Estimated by a model fitted to DFT

According to ML-estimated r2SCAN+rVV10, marcasite-type NiSb2(101) grown on TaN(10-10) (P-6m2) has an ideal work of separation of 0.89 J/m².
At the ML-estimated r2SCAN+rVV10 level, rhombohedral As(0001) grown on antifluorite K2S(111) (remark: this method failed a lab check: work of separation) shows an ideal work of separation of 0.27 J/m².
At the ML-estimated r2SCAN+rVV10 level, ReO3-type ScF3(110) grown on tetragonal BaTiO3(100) shows an ideal work of separation of 0.69 J/m².
At the ML-estimated r2SCAN+rVV10 level, B1 MgO(100) grown on trigonal Te(10-10) shows an ideal work of separation of 0.37 J/m².
According to ML-estimated r2SCAN+rVV10, hexagonal Tb(10-11) grown on cubic YH2(110) has an ideal work of separation of 1.84 J/m².
At the ML-estimated r2SCAN+rVV10 level, hexagonal Ru(0001) grown on H-phase Ti2AlN(0001) shows an ideal work of separation of 5.84 J/m².
At the ML-estimated r2SCAN+rVV10 level, orthorhombic Cs2P3(001) grown on orthorhombic TcP3(100) shows an ideal work of separation of 0.39 J/m².
At the ML-estimated r2SCAN+rVV10 level, the NaTaO3(010) (orthorhombic perovskite type)–Ir(111) interface (remark: this method failed a lab check: a work of adhesion's change between two substrates) shows an ideal work of separation of 0.81 J/m².
According to ML-estimated r2SCAN+rVV10, cubic HoTl(110) grown on monoclinic Pt6Si5(001) has an ideal work of separation of 2.98 J/m².
According to ML-estimated r2SCAN+rVV10, P6/mmm NdGa2(10-11) on Fd-3m C(110) (remark: this method failed a lab check: work of separation) has an ideal work of separation of 3.28 J/m².
At the ML-estimated r2SCAN+rVV10 level, B2 SmRh(111) grown on cubic LaPd3(100) shows an ideal work of separation of 3.32 J/m².
At the ML-estimated r2SCAN+rVV10 level, tetragonal NbAs(001) grown on scheelite-type CaWO4(001) (remark: this method failed a lab check: work of separation) shows an ideal work of separation of 2.08 J/m².
According to ML-estimated r2SCAN+rVV10, the B-terminated ReB2(0001) (rhenium diboride type)–In(101) interface (remark: this method has passed no lab check, and failed one on pairs that react) has an ideal work of separation of 1.11 J/m².
According to ML-estimated r2SCAN+rVV10, monoclinic Pb2O3(10-1) grown on tetragonal MnO2(100) has an ideal work of separation of 1.18 J/m².
At the ML-estimated r2SCAN+rVV10 level, wurtzite-derived Zn2PN3(100) grown on M'-type GdTaO4(001) shows an ideal work of separation of 1.83 J/m².
According to ML-estimated r2SCAN+rVV10, P42/mnm GeO2(101) on Fm-3m Na2S(111) has an ideal work of separation of 0.46 J/m².
At the ML-estimated r2SCAN+rVV10 level, cubic TiRu(100) grown on cubic NiAl(110) shows an ideal work of separation of 3.84 J/m².
At the ML-estimated r2SCAN+rVV10 level, R3c BiFeO3(11-20) on Pbam Bi2Al4O9(010) shows an ideal work of separation of 0.83 J/m².
At the ML-estimated r2SCAN+rVV10 level, P6/mmm LaGa2(10-12) on Fd-3m LaMg2(110) shows an ideal work of separation of 2.17 J/m².
At the ML-estimated r2SCAN+rVV10 level, hexagonal MoC(10-10) grown on monoclinic La2Si2O7(001) (remark: this method failed a lab check: work of separation) shows an ideal work of separation of 1.2 J/m².
At the ML-estimated r2SCAN+rVV10 level, monoclinic Nb6C5(11-1) grown on cubic Ca(111) shows an ideal work of separation of 2.43 J/m².
At the ML-estimated r2SCAN+rVV10 level, cubic TiIr3(110) grown on monoclinic SrNb2O6(010) (remark: this method failed a lab check: work of separation) shows an ideal work of separation of 1.66 J/m².
According to ML-estimated r2SCAN+rVV10, body-centered cubic Mo(111) grown on B2 TlCl(100) (remark: this method failed a lab check: work of separation) has an ideal work of separation of 1.17 J/m².
At the ML-estimated r2SCAN+rVV10 level, Cmcm ZrSi(010) on P-62m Pd2Ge(11-21) shows an ideal work of separation of 2.45 J/m².
At the ML-estimated r2SCAN+rVV10 level, tetragonal Zr9S2(001) grown on FeSi-type PdGa(100) shows an ideal work of separation of 3.23 J/m².
At the ML-estimated r2SCAN+rVV10 level, cubic MgPd(111) grown on cubic HfRu(110) shows an ideal work of separation of 3.26 J/m².
At the ML-estimated r2SCAN+rVV10 level, Sb(0001) on HfSi2(111) (C49 structure) (remark: this method has passed no lab check, and failed one on pairs that react) shows an ideal work of separation of 0.8 J/m².
According to ML-estimated r2SCAN+rVV10, Pm-3n V3Sb(111) on Fd-3m Bi2Ru2O7(111) has an ideal work of separation of 4.34 J/m².
According to ML-estimated r2SCAN+rVV10, P63/mmc Hf(10-10) on Pm-3m Ni3Si(100) has an ideal work of separation of 5.1 J/m².
According to ML-estimated r2SCAN+rVV10, tetragonal Ta2Se(001) grown on tetragonal SrHBr(001) (remark: this method failed a lab check: work of separation) has an ideal work of separation of 0.25 J/m².
At the ML-estimated r2SCAN+rVV10 level, I41/amd WB(001) on I4/mcm Mo2B(101) shows an ideal work of separation of 4.96 J/m².
According to ML-estimated r2SCAN+rVV10, rock-salt NbN(100) grown on hexagonal TiB2(10-12) has an ideal work of separation of 4 J/m².